# Machine-learning estimates for known or invented materials (not simulated directly)

1. InTi4N5(0001) (R-3m, #166): ML-r²SCAN specific surface energy 0.50 J m-2
2. MgCd2S3 (Cmc21): ML-r²SCAN isotopically pure average lattice thermal conductivity at 300 K (r2SCAN, BTE) 6.8 W m-1 K-1
3. VTa5Si6 (C2/m): ML-PBEsol bulk modulus 205 GPa
4. Ba6Sr2ZnAu3 (Cm, #8): ML-r2SCAN+rVV10 shear modulus 7.1 GPa
5. Sr4GdGe3F23 (Cc): ML-r²SCAN shear modulus 24.9 GPa
6. Y3Th6Sc (C2/c): ML-r²SCAN E_form 0.04 eV per atom
7. amorphous Zn79Cu21 oxide: ML-r2SCAN+rVV10 (remark: a learned potential made the glass) mass per unit volume 5.50 g/cm³
8. Ni3Pt4Sn(001) (I4/mmm, #139): ML-RPBE adsorption energy of atomic sulfur at the GGA-RPBE level -0.83 eV
9. Ge4Se3S (R3m): ML-HSE06 estimated bandgap 0.46 eV
10. Ti4C2SbP (P-6m2), (10-11) surface: ML-r²SCAN E_ads of CO (r2SCAN) -1.94 eV
11. LiMgP (R-3m, #166): ML-r2SCANh E_form -0.89 eV per atom
12. Li4Ca4ScH24Rh3 (Pmma, #51), Rh vacancy defect: ML-r2SCAN with HSE06 band edges (remark: further charges may be stable) (0/1−) level relative to the valence band maximum 2.62 eV